Pt14Pd5Ni7Sr10 (R-3m, #166) / ML-r2SCAN meta-GGA / atomization energy per atom 4.83 eV per atom